Neural-network predictions for real and hypothetical materials

We ran ML-r²SCAN+rVV10 with HSE06 band edges on the VTe2/1L-GeS contact (remark: this method failed a lab check) and found that its n-type Schottky barrier height is 1.67 eV.